ML-r²SCAN predicts that K2Mn4O3P3 (P3m1) has a heat of formation of -1.25 eV atom⁻¹.